Properties predicted by machine learning for materials that may not exist (not calculations).

We ran ML-r2SCAN meta-GGA on Ca3RhSi3 (Cmcm) and found that its mean interband ε″ (800–2500 nm) is 17.1.
When CrHf7N8 (C2/m) is calculated with ML-r2SCAN+rVV10, the atomisation energy per atom is 7.44 eV/atom.
We ran ML-r2SCAN meta-GGA on Zr18Ta3Zn10In5 (Immm) and found that its interband ε_2 at 5 eV is 8.14.
When NH4MgAs3S6 (R3) is calculated with ML-r2SCAN and PBEsol+U, the sum of IR intensities is 8586 km/mol.